Within ML-r2SCAN with HSE06 band edges, a PdGa5 contact to GaN(10-10) (remark: this method failed a lab check) is found to have an n-type Schottky barrier of 1.08 eV.
melt-quenched amorphous Ge–As–Se (31 at.% Ge, 27 at.% As and 42 at.% Se) was studied in ML-HSE06 (remark: a learned potential made the glass), where its predicted Eg excluding tail states equals 1.83 eV.
GaIn2Sr2 in C2/m was studied in ML-r²SCAN, where its bulk modulus B0 equals 36.1 GPa.
an In0.0625Al0.8125Ga0.125As/In0.5Al0.5As0.375P0.625 heterostructure, (001) orientation, at the in-plane lattice constant of GaAs was studied in ML-HSE06+SOC (remark: this method failed a lab check), where its Ec(In0.5Al0.5As0.375P0.625) - Ec(In0.0625Al0.8125Ga0.125As) equals 0.01 eV.